# Values estimated by a neural network for real and hypothetical materials (not simulated directly)

Crystal; Symmetry; System; Method; Remark; Result
amorphous Al₂O₃-ZrO₂-TiO₂ (28.1 mol% ZrO₂ and 15.6 mol% TiO₂, balance Al₂O₃); -; -; ML-r²SCAN with HSE06's shift; "a learned potential made the glass; this method failed a lab check"; predicted Tauc-plot optical bandgap 4.43 eV
C2/c Nb2O5(100) on Pnma YF3(101); -; -; ML-r²SCAN+rVV10 with HSE06 band edges; -; valence band offset (Nb₂O₅ relative to YF₃) 2.52 eV
1L arsenene in contact with W(111); -; -; ML-r²SCAN+rVV10 with HSE06 band edges; this method failed a lab check; Schottky barrier height for electrons 1.19 eV
orthorhombic Mg₃MoN₄; #31; Mo self-interstitial (Moᵢ); ML-DFT-HSE06; further charges may be stable; trap level Et − Ev (0/-) 3.67 eV
a-Sc₂O₃–InGaSb₂ interface; -; -; ML-r²SCAN with hybrid band edges; "a learned potential made the glass; this method failed a lab check"; conduction band offset (CBO, Sc₂O₃ minus InGaSb₂) 2.84 eV
amorphous Al₂O₃-HfO₂-Lu₂O₃-ZrO₂ (23 mol% Al₂O₃, 18.9 mol% ZrO₂ and 12.2 mol% Lu₂O₃, balance HfO₂); -; -; ML-DFT-r2SCAN; a learned potential made the glass; low-frequency dielectric constant 15.5
hexagonal W₃Ni; #194; -; ML-DFT-r2SCAN; -; modulus of rigidity (G) 126 GPa
a-Al₂O₃ with a crystalline NbGaC₂ overlayer; -; -; ML-DFT-r2SCAN; a learned potential made the glass; rigid work of separation 1.64 J/m2
trigonal Na₁₄Cd₂O₉; #147; N atom occupying an O lattice site (N_O); ML-r²SCAN with HSE06 band edges; further charges may be stable; trap level Et − Ev (0/-) 2.63 eV
amorphous H₀.₅₆C₀.₄₄ (1.848 g/cm3); -; -; ML-r²SCAN+rVV10; a learned potential made the glass; formation energy per atom 0.04 eV atom⁻¹
a-HfO₂ with a crystalline IrNb overlayer; -; -; ML-DFT-r2SCAN; a learned potential made the glass; rigid work of separation 3.78 J/m2
rhombohedral Cs₂O(0001) on top of hexagonal AuSn(0001); -; -; ML-r²SCAN+rVV10; this method failed a lab check; interface separation energy 0.67 J/m2
rhombohedral Hf₁₀Mg₅Ta₂C₃(0001); #166; -; ML-DFT-r2SCAN; -; work function φ 4.07 eV
trigonal Pt₂Se₃S; #164; -; ML-r²SCAN+rVV10; without LO-TO splitting; highest optical phonon frequency at Γ 310 cm⁻¹
Tc4P4Se3S3Br4; P21; (111) surface; ML-r²SCAN+rVV10; -; IP 5.71 eV
amorphous Ti₄₈Nb₃₀Si₂₂; -; -; ML-DFT-r2SCAN; a learned potential made the glass; formation energy per atom -0.26 eV atom⁻¹
cubic Ta; #229; dilute Sc solute; ML-DFT-r2SCAN; -; enthalpy of solution from the pure element 0.85 eV
ThNF; R-3m; (0001) surface; ML-r²SCAN+rVV10; -; IP 4.30 eV
InAlP (In content 25%)/GaAsP (P content 31.25%) interface, coherently strained to (001)-oriented InP; -; -; ML-HSE06 with spin–orbit coupling; this method failed a lab check; conduction band offset (GaAs₀.₆₈₇₅P₀.₃₁₂₅ relative to In₀.₂₅Al₀.₇₅P) -0.06 eV
amorphous Ta73Mg14Al13 oxide; -; -; ML-DFT-r2SCAN; a learned potential made the glass; low-frequency dielectric constant 16.0
amorphous Zn62W20Zr18 oxide; -; -; ML-DFT-r2SCAN; a learned potential made the glass; low-frequency dielectric constant 15.8
rhombohedral RhSc₃; #167; -; ML-DFT-r2SCAN; -; formation energy per atom -0.55 eV atom⁻¹
rhombohedral Ge₂₃MoN₃₂; #166; -; ML-DFT-r2SCAN; -; compression modulus 250 GPa
Y7InB12O30; Cmcm; B on Y's site; ML-DD-RSH-CAM; further charges may be stable; trap level Et − Ev (0/-) 6.36 eV